Rough figures, taken from calculations and perturbed at random

## β-Ga2O3, N on the O sublattice and the O vacancy on neighbouring sites
approximate HSE06 results
+3/+2 level relative to the VBM: 1.61 eV

## A-La2O3, Hf in place of one La atom paired with interstitial H
approximate HSE06 results
remark: a level of Hf_La–H_i(-1) may be missing; a level of Hf_La–H_i(-2) may be missing
transition level above valence band (-1/-2): 4.67 eV

## bulk 2H-WS2, one Mo atom in place of a host W atom immediately neighbouring interstitial H
approximate HSE06 results
fixed-charge binding energy (q = 0): 0.13 eV

## wurtzite AlN (P63mc), one B atom in place of a host Al atom adjacent to B substituting for Al
approximate HSE06 results
+1/0 charge-state transition energy above the VBM: 1.51 eV

## α-quartz SiO2 (P3221), Zr at a Si site next to a vacancy on the Si site
approximate HSE06 results
remark: Zr_Si–v_Si can rearrange into a lower defect
pair binding energy (Zr_Si(0) + v_Si(0) → Zr_Si–v_Si(0)): 2.41 eV

## HfO2 (Pca21), nearest-neighbor pair of a vacant hafnium site and fluorine on the oxygen site
approximate HSE06 results
remark: F_O–v_Hf can rearrange into a lower defect; v_Hf(-4) may not be converged; v_Hf can rearrange into a lower defect
energy lowering upon pairing, F_O(+1) + v_Hf(-4) → F_O–v_Hf(-3): 1.76 eV

## 4H-SiC, substitutional Ga on the Si site adjacent to Cl at a site normally held by C
approximate HSE06 results
binding energy evaluated at the valence band's top: 1.75 eV

## wurtzite BeO, complex of the beryllium vacancy and an oxygen vacancy
approximate HSE06 results
remark: v_Be–v_O(-4) is lower with its parts further apart; v_Be–v_O(-4) may not be converged
-2/-4 level, VBM-referenced: 9.39 eV

## diamond-cubic Ge, O at an interstitial site paired with a vacancy on the Ge sublattice at nearest-neighbour distance
approximate HSE06 results
thermodynamic charge transition level (-1/-2) from the valence band: 0.8 eV

## wurtzite GaN, nearest-neighbor pair of P replacing a N atom and Be replacing a Ga atom
approximate HSE06 results
remark: Be_Ga–P_N(+5) can rearrange into a lower defect; Be_Ga–P_N(+5) has rearranged away from the named sites; Be_Ga–P_N(+5) may not be converged; Be_Ga–P_N can rearrange into a lower defect
pair binding energy at total charge +5: 3.65 eV

## Sc2O3 (Ia-3), migration of interstitial S, bixbyite, charge +2
approximate r2SCAN results
migration energy (in all three dimensions): 1.54 eV

## bixbyite In2O3 (Ia-3), substitutional Zn on the In site and the Mg-on-In substitution on neighbouring sites
approximate HSE06 results
stabilization energy of the pair in Mg_In(0) + Zn_In(0) → Mg_In–Zn_In(0): 1.34 eV